Estimated by a model fitted to DFT

At the ML-estimated HSE06 level, substitutional Cd on the B sublattice paired with Lu in place of one B atom in bulk hexagonal BN shows a complex binding energy, Cd_B(0) + Lu_B(0) → Cd_B–Lu_B(0) of 0.97 eV.
At the estimated HSE06 level, the 1NN complex of the Mn interstitial with K at a site normally held by Si in β-Si3N4 (remark: shallow levels aren't counted) shows a (-2/-3) level measured from the valence band maximum of 5.2 eV.
According to ML-HSE06, In at a Zr site paired with K substituting for Zr in monoclinic ZrO2 [P21/c] has a binding energy (Fermi level at the host's own trapped hole's level) of 0.5 eV.
At the ML-estimated HSE06 level, one N atom in an interstitial position paired with Sc at a site normally held by Ga at nearest-neighbour distance in wurtzite GaN [P63mc] (remark: shallow levels aren't counted) shows a +2/+1 transition level relative to the CBM (downward) of 2.8 eV.
At the ML-predicted HSE06 level, Sb occupying one Al site with one Y atom in place of a host Al atom as its nearest neighbour in w-AlN shows an energy lowering upon pairing, Sb_Al(-1) + Y_Al(0) → Sb_Al–Y_Al(-1) of 0.42 eV.
At the ML-estimated HSE06 level, the Na_Y-Te_O pair in cubic Y2O3 [Ia-3] shows a fixed-charge binding energy (q = -2) of 0.79 eV.
According to ML-predicted r2SCAN, In on interstitial sites with charge +1 in WS2 [P63/mmc] (bulk 2H) has an energy barrier for diffusion (excluding formation) of 1.49 eV.
At the ML-estimated HSE06 level, As on Al's site next to Cl on O's site in α-Al2O3 (remark: shallow levels aren't counted) shows an energy of the -2/-3 transition above the valence band top of 7.81 eV.
According to surrogate HSE06, As at a site normally held by Si and one Mn atom in place of a host Si atom side by side in 4H-SiC (remark: shallow levels aren't counted) has a ε(+2/+1) referenced to the valence band edge of 0.47 eV.
At the ML-predicted r2SCAN level, the +3 state of Br_int in SnO2 [P42/mnm] (rutile) shows a diffusion barrier of 1.17 eV.
At the surrogate HSE06 level, diffusing Pd interstitials, q = +1 in zinc-blende ZnTe shows a migration barrier of 0.27 eV.
At the estimated r2SCAN level, Au on interstitial sites with charge -1 in BAs (zinc-blende) shows a diffusion barrier of 1.22 eV.